Estimated by a model fitted to DFT

crystal & theory & remark & result \\
\hline
CuS2 (110) on Hf5Ge3 (10-10) & ML-r2SCAN+rVV10 & - & work of separation (WoS) 4.51 J/m^2 \\
Li (111) on Ta2Si (112) & ML-r2SCAN+rVV10 & - & work of separation (WoS) 2.34 J/m^2 \\
SiO2 (101) (P4_12_12) on Ca3VN3 (010) & ML-r2SCAN+rVV10 & - & work of separation (WoS) 2.37 J/m^2 \\
C2/c GdNbO4(010) on Fm-3m Xe(111) & ML-r2SCAN+rVV10 & - & work of separation (WoS) 0.17 J/m^2 \\
Co2MnSi (111) on AgCd2GaS4 (100) & ML-r2SCAN+rVV10 & this method failed a lab check: work of separation & work of separation (WoS) 2.12 J/m^2 \\
Pt3Ge (112) on MoB (001) & ML-r2SCAN+rVV10 & - & work of separation (WoS) 3.57 J/m^2 \\
CsPbCl3 (100) on Sr2Sn (001) & ML-r2SCAN+rVV10 & - & work of separation (WoS) 1.17 J/m^2 \\
CdF2 (110) (fluorite type) with a Pb (111) overlayer & ML-r2SCAN+rVV10 & this method failed a lab check: a work of adhesion's change between two substrates & interfacial cleavage energy 0.65 J/m^2 \\
P63/mmc Be(10-11) on I-42d CuBSe2(103) & ML-r2SCAN+rVV10 & this method failed a lab check: work of separation & work of separation (WoS) 1.12 J/m^2 \\
Pm-3m CsPbCl3(100) on P4/nmm CaHCl(001) & ML-r2SCAN+rVV10 & - & work of separation (WoS) 0.29 J/m^2 \\
LaCd (111) on MgB9N (0001) & ML-r2SCAN+rVV10 & this method failed a lab check: work of separation & work of separation (WoS) 2.55 J/m^2 \\
Cmcm InPO4(011) on Cmcm NaAlF4(010) & ML-r2SCAN+rVV10 & - & work of separation (WoS) 0.38 J/m^2 \\
Zr3AlN (001) on TiSb2 (101) & ML-r2SCAN+rVV10 & - & work of separation (WoS) 2.33 J/m^2 \\
LaTe (100) on TiTe2 (0001) & ML-r2SCAN+rVV10 & - & work of separation (WoS) 1.11 J/m^2 \\
GdVO4 (100) on SnS2 (0001) & ML-r2SCAN+rVV10 & - & work of separation (WoS) 0.34 J/m^2 \\
CoAl (111) on Sb2TeSe2 (0001) & ML-r2SCAN+rVV10 & this method failed a lab check: work of separation & work of separation (WoS) 2.13 J/m^2 \\
P-31c Ti3O(10-10) on Cmcm ScSi(010) & ML-r2SCAN+rVV10 & - & work of separation (WoS) 2.36 J/m^2 \\
Ca2Pt3O8 (0001) on B6As (0001) & ML-r2SCAN+rVV10 & - & work of separation (WoS) 2.95 J/m^2 \\
TaNi2 (110) on NiSb2 (010) & ML-r2SCAN+rVV10 & - & work of separation (WoS) 2.57 J/m^2 \\
P63/mmc PtSb(10-10) on P4132 Mo3Al2C(110) & ML-r2SCAN+rVV10 & - & work of separation (WoS) 2.49 J/m^2 \\
P63/mmc Hf2S(0001) on I41/amd TiO2(101) & ML-r2SCAN+rVV10 & this method failed a lab check: work of separation & work of separation (WoS) 2.76 J/m^2 \\
V(110) on Ta3N5(011) (pseudobrookite structure) & ML-r2SCAN+rVV10 & this method failed its lab check & interfacial cleavage energy 3.61 J/m^2 \\
LuS (100) on Ba3GeO (010) & ML-r2SCAN+rVV10 & this method failed a lab check: work of separation & work of separation (WoS) 0.91 J/m^2 \\
CoPt (001) on NaMgF3 (010) & ML-r2SCAN+rVV10 & this method failed a lab check: work of separation & work of separation (WoS) 0.83 J/m^2 \\